Estimated by a model fitted to DFT

crystal  symmetry  system  theory  remark  result
zinc-blende GaAs  F-43m  Fe_Ga-N_As pair  ML-predicted HSE06  -  neutral-state association energy 0.24 eV
diamond cubic Si  Fd-3m  nearest-neighbour pair of the Cu_i defect and C at an interstitial site  ML-estimated HSE06  shallow levels aren't counted  (+1/0) level measured from the valence band maximum 0.45 eV
m-HfO2  -  F_O substitution next to substitutional Re on the Hf sublattice  ML-HSE06  -  fixed-charge binding energy (q = +1) 0.02 eV
crystalline InGaZnO4, with Ga and Zn ordered in rows  -  complex of substitutional Si on the Ga site and the Ti-on-In substitution at nearest-neighbour separation  ML-HSE06  -  E_B (neutral) -0.21 eV
fluorite CaF2  -  In-on-Ca substitution and Zn at a site normally held by Ca on neighbouring sites  ML-HSE06  shallow levels aren't counted  transition level below conduction band (-1/-3) 0.84 eV
cubic Sc2O3  Ia-3  nearest-neighbour configuration of substitutional C on the O site and the N_O substitutional defect  surrogate HSE06  shallow levels aren't counted  location of ε(+1/-1) above the valence band edge 3.8 eV
4H-SiC  -  Fe_C-C_i complex  surrogate HSE06  shallow levels aren't counted  ε(+3/+2) referenced to the valence band edge 0.06 eV
beta-Si3N4  P63/m  Al on Si's site next to interstitial O  ML-HSE06  shallow levels aren't counted  E(-1/-3) − E_VBM 3.07 eV